Surrogate-model predictions

{"formula": "SrTl(100) on top of Sn(110)", "xc": "surrogate r2SCAN+rVV10", "work of separation [J/m²]": 1.69}